Estimated by a model fitted to DFT

We ran ML-predicted r2SCAN+rVV10 on an antifluorite Rh2P(111)/monoclinic Ti8Se3(001) junction and found that its interfacial work of separation is 3.2 J/m2.
When a cubic GeTe(100)/sulvanite-type Cu3TaTe4(100) junction is calculated with ML-predicted r2SCAN+rVV10, the interfacial work of separation is 0.7 J/m2.
When a hexagonal Pt2Ge(10-11)/cubic HfC(100) junction is calculated with ML-predicted r2SCAN+rVV10, the interfacial work of separation is 2.9 J/m2.
When a tetragonal Y2BiO2(103)/tetragonal Si3Ge(210) [diamond structure (310)] junction is calculated with ML-predicted r2SCAN+rVV10 (remark: this method failed a lab check: work of separation), the interfacial work of separation is 1.4 J/m2.
We ran ML-predicted r2SCAN+rVV10 on a cubic V3Ge(100)/trigonal BaSb2O6(10-12) junction (remark: this method failed a lab check: work of separation) and found that its interfacial work of separation is 2.5 J/m2.
We ran ML-predicted r2SCAN+rVV10 on a monoclinic Pt6Si5(001)/cubic Ca(111) junction and found that its interfacial work of separation is 2.9 J/m2.
We ran ML-predicted r2SCAN+rVV10 on a hexagonal NbB2(0001)/hexagonal YGa2(0001) junction and found that its interfacial work of separation is 3.8 J/m2.
We ran ML-predicted r2SCAN+rVV10 on an orthorhombic BaPd(010)/cubic CsH(110) junction (remark: this method failed a lab check: work of separation) and found that its interfacial work of separation is 0.4 J/m2.